Estimates, from a fitted model

For each compound: ML-estimated energy gap [eV]; ML-estimated highest optical phonon frequency [cm-1]; ML-estimated room-temperature thermal conductivity [W/(m K)]
Ag11O16P4Rb | 2.65, 1000, 0.93
Bi1.65Sb0.35Te3 | 0.15, 140, 1.19
Bi4GaS9Sb | 1.29, 350, 0.57
DyLaO3 | 5.45, 600, 2.30
Hg3PSe4Cl | 2.29, 440, 0.405
Rb6S4Zn | 3.00, 270, 0.93
BiFeSe2 (R-3m, no. 166) | 0.27, 220, 1.31
CaLi2S4Sn (I-42m, no. 121) | 3.00, 410, 2.37
K2HfTeO6 | 3.74, 830, 6.1
Ga2GeSe6Sn | 1.74, 320, 0.98
AsO5Ta | 4.28, 1000, 5.9
Ba0.99Sr0.01CuSeF | 3.01, 270, 1.36
PrSe3Tm | 1.57, 220, 1.13
OH6SiMnC2F2 | 5.12, 2900, 1.53
C2Se3Si3 (R-3, no. 148) | 2.42, 920, 15.9
CrSe3Si (R-3, no. 148) | 1.11, 560, 1.99